Properties predicted by machine learning for materials that may not exist (not first-principles results).

With ML-r2SCAN, we obtain for LaZrBe4Ge4 in P4/mmm an estimated VBM–CBM gap of 0.0 eV.
With ML-r2SCAN, we obtain for Al7 Ca3 Co2 Mn2 Zn33 in P1 an estimated VBM–CBM gap of 0.0 eV.